Note: every value here is a machine-learned estimate of the named method's result; none was calculated or measured. Some random noise has been added.

Entry for the Zr_Cd substitutional defect immediately neighbouring a single Au interstitial in zinc-blende CdTe (remark: all defects neutral): ML-estimated HSE06 pair binding energy = 1.4 eV.
When a defect pair in cuprite Cu2O with a single Pt interstitial next to an extra Hf atom between lattice sites is treated with ML-estimated HSE06, the defect binding energy (pair and separate parts all uncharged, positive means bound) is about 2.17 eV.
Evaluating the vacancy-dopant cluster binding energy (amount by which the neutral cluster lies below all its isolated neutral parts) for a dopant-vacancy complex of composition In2AlV in Si with ML-estimated HSE06 gives 4.57 eV.
When Ru occupying one Si site directly beside Y substituting for Si in SiGe is treated with ML-estimated HSE06, the binding energy (separated minus paired, all defects neutral) is about 0.5 eV.
System: P occupying one Ge site with Co occupying one Ge site as its nearest neighbour in SiGe; functional: ML-estimated HSE06; pair binding energy (neutral charge states, negative if unbound): 1.1 eV.
Density functional theory with ML-estimated HSE06 puts the pair binding strength (energy by which the neutral pair lies below its separate neutral constituents) for one Mn atom in an interstitial position and Br on the P sublattice in adjacent positions in the GaP lattice at about 0.3 eV.
Using ML-estimated HSE06, we find that the neutral binding energy (referenced to the two isolated neutral defects, positive if pairing is favoured) for F on the N sublattice and a single Mn interstitial on neighbouring sites in BN (P63/mmc) is 3.2 eV.
[ML-estimated HSE06] The sequential binding energy (energy with which the preformed neutral cluster holds one further neutral interstitial) for an extra Hf atom between lattice sites held at a vacant site bordered by two Be in substitutional positions in germanium is 3.1 eV.
ML-estimated HSE06 puts the pairing energy (isolated neutral defects minus neutral pair, positive if bound) for a single Ni interstitial adjacent to the Si_O substitutional defect in LaAlO3 at about 4.04 eV.
Note on a single C interstitial at the NbRh3 (relaxed from COD 1539040)/Si(001) interface (remark: an idealized interface): bulk-to-interface transfer energy (dopant energy at the best interface site minus that in the semiconductor) with ML-estimated r2SCAN is about -1.7 eV.
Question: For the W_i defect in the first coordination shell of one W atom in place of a host Sr atom in tetragonal SrTiO3, what is the association energy (energy released on pairing, with all species neutral) in ML-estimated HSE06? Answer: 4.6 eV.
Evaluating the segregation energy per dopant atom for an interstitial S atom at the interface that SiGe(001) forms with NiSi (remark: an idealized interface) with ML-estimated r2SCAN gives -3.3 eV.
If ML-estimated HSE06 is used for the C interstitial and a single Zn interstitial side by side in silicon, the resulting pair stabilization energy (energy saved by combining two neutral defects into a neutral complex) is 1.7 eV.
Based on ML-estimated HSE06, the pair binding energy for interstitial vanadium next to an extra W atom between lattice sites in Ge (remark: all defects neutral) is estimated at about 2.22 eV.
According to ML-estimated HSE06, the defect binding energy (pair and separate parts all uncharged, positive means bound) for one Au atom in an interstitial position and a single Pt interstitial side by side in Ge equals about 1.3 eV.
